| Formula | Space group | Method | Imaginary dielectric function ε2 (interband only) at 3 eV |
|---|---|---|---|
| Hf5GaSn3 | P63/mcm | ML-r²SCAN | 14.4 |
| B₆Ce₂Re₃ | C2/c | ML-r²SCAN | 17.4 |